Surrogate-model predictions

compound  space group  system  functional  remark  result
α-quartz SiO2  -  nearest-neighbor pair of zinc on the silicon site and zinc in place of one silicon atom  ML-predicted HSE06  shallow levels aren't counted  +1/0 thermodynamic level (from VBM) 0.34 eV
Si-I  -  Ga-on-Si substitution in the first coordination shell of one B atom in place of a host Si atom  ML-predicted HSE06  shallow levels aren't counted  transition level above valence band (-1/-2) 0.44 eV
monoclinic ZrO2  P21/c  B_Zr-Cl_O complex  estimated HSE06  -  binding energy (positive if they attract) (B_Zr(-1) + Cl_O(+1) → B_Zr–Cl_O(0)) 2.13 eV
zircon, ZrSiO4  -  Re in place of one Si atom beside Na on the Zr site  estimated HSE06  -  neutral complex dissociation energy 8.74 eV
HfZrO4  Pc  nearest-neighbor pair of a vacant hafnium site and yttrium substituting for zirconium, an ordered alloy  surrogate HSE06  -  association energy for Y_Zr(-1) + v_Hf(-2) → Y_Zr–v_Hf(-3) 0.11 eV
Sc2O3  Ia-3  mobile interstitial Pd [0], bixbyite  ML-predicted r2SCAN  -  migration enthalpy 0.73 eV
wurtzite ZnO  P63mc  carbon replacing an oxygen atom next to chlorine in place of one oxygen atom  ML-estimated HSE06  shallow levels aren't counted  transition level above valence band (+3/+1) 0.36 eV
wurtzite GaN  -  Lu_Ga substitution paired with Mn in place of one Ga atom  surrogate HSE06  -  binding energy associated with Lu_Ga(0) + Mn_Ga(+2) → Lu_Ga–Mn_Ga(+2) 0.18 eV
molybdenite (MoS2)  P63/mmc  Cr_i defect next to the Ca-on-Mo substitution  ML-HSE06  -  binding energy (positive if they attract) (Ca_Mo(-2) + Cr_i(+2) → Ca_Mo–Cr_i(0)) 2.06 eV
monoclinic Ga2O3  -  Ga interstitial adjacent to substitutional C on the Ga site  ML-predicted HSE06  -  energy lowering upon pairing, C_Ga(+1) + Ga_i(+1) → C_Ga–Ga_i(+2) 2.61 eV
GaAs  -  Cr atom at an interstitial site carrying total charge +2, zinc-blende  ML-r2SCAN  -  diffusion barrier 0.71 eV
HfO2  Pca21  substitutional Na on the Hf sublattice beside Al at a Hf site  ML-estimated HSE06  -  energy gain upon Al_Hf(0) + Na_Hf(0) → Al_Hf–Na_Hf(0) 1.38 eV
germanium  -  P_Ge + V_Ge complex in charge state -2  ML-predicted r2SCAN  -  diffusion barrier 1.19 eV
SiGe  F-43m  -2 state of S on interstitial sites, ordered zinc-blende  ML-r2SCAN  -  migration barrier 1.25 eV
α-Al2O3  -  substitutional F on the O site and an interstitial O atom on neighbouring sites  ML-HSE06  -  Fermi-level-dependent binding energy at the valence band's top -0.31 eV
4H-SiC  P63mc  Zn substituting for C next to one Sc atom in place of a host Si atom  ML-predicted HSE06  shallow levels aren't counted  ε(+1/0) referenced to the valence band edge 0.78 eV
wurtzite AlN  P63mc  Fe on Al's site next to a vacancy of Al  ML-HSE06  shallow levels aren't counted  thermodynamic 0/-1 level above the valence band 1.92 eV
rutile SnO2  -  Ge on Sn's site next to a vacancy of Sn  estimated HSE06  -  energy gain upon Ge_Sn(0) + v_Sn(0) → Ge_Sn–v_Sn(0) 0.58 eV
bromellite (BeO)  -  nearest-neighbor pair of Li at a Be site and an As atom occupying a Be site  ML-predicted HSE06  -  binding energy associated with As_Be(-1) + Li_Be(-1) → As_Be–Li_Be(-2) -0.32 eV
rhombohedral LaAlO3  -  Be_La-Hf_La pair  ML-HSE06  shallow levels aren't counted  transition level below conduction band (0/-2) 0.35 eV
zinc-blende GaP  F-43m  one Sn atom in place of a host Ga atom as a nearest neighbour of Be at an interstitial site  surrogate HSE06  -  binding energy when E_F lies at the valence band's top -0.89 eV
2H-WSe2  -  nearest-neighbour configuration of Be at a site normally held by W and Ti occupying one W site  ML-predicted HSE06  shallow levels aren't counted  0/-1 thermodynamic level below the CBM 1.36 eV
cubic In2O3  -  Be on In's site next to C on In's site  ML-HSE06  -  binding energy (positive if they attract) (Be_In(0) + C_In(+1) → Be_In–C_In(+1)) 1 eV
crystalline InGaZnO4, with Ga and Zn ordered in rows  -  nearest-neighbour configuration of Mg substituting for In and one W atom in place of a host In atom  surrogate HSE06  shallow levels aren't counted  E(+2/+1) − E_VBM 2.4 eV
bixbyite Y2O3  -  Li_Y-W_Y pair  surrogate HSE06  -  binding energy (positive if they attract) (Li_Y(-2) + W_Y(-1) → Li_Y–W_Y(-3)) -0.14 eV
rutile GeO2  -  +3 state of La on interstitial sites  ML-estimated HSE06  -  energy barrier for diffusion (excluding formation) 1.86 eV
MgO  Fm-3m  Na replacing a Mg atom next to a Te_O substitution  ML-HSE06  shallow levels aren't counted  transition level above valence band (+4/+3) 0.22 eV
CuAu-I ordered InGaAs2  P-4m2  fluorine atom at an interstitial site beside carbon on the arsenic site, an ordered alloy  surrogate HSE06  -  binding energy (positive if they attract) (C_As(-1) + F_i(+1) → C_As–F_i(0)) 0.91 eV
InP  F-43m  Cu_In-V_In pair in the -5 charge state, zinc-blende  ML-HSE06  -  hopping barrier for long-range diffusion 1.78 eV
hexagonal La2O3  -  Si on O's site next to interstitial Mn  ML-HSE06  -  complex binding energy, Si_O(+1) + Mn_i(+1) → Si_O–Mn_i(+2) 1.47 eV
rutile titanium dioxide  -  interstitial vanadium diffusion, 3+ charge state  ML-DFT (r2SCAN)  -  migration barrier 1.01 eV
beta-Si3N4  P63/m  Al on Si's site next to La on Si's site  surrogate HSE06  shallow levels aren't counted  transition level for -1/-2 relative to the VBM 2.11 eV